Values estimated by a neural network (not calculations):

NaTaO₃/Ba₀.₅Pb₀.₅HfO₃ grown on SrHf₀.₇₅Ti₀.₂₅O₃(001) by an ML model of a dielectric-dependent hybrid + SOC (remark: this method failed a lab check) → conduction band offset of the second layer with respect to the first layer 0.66 eV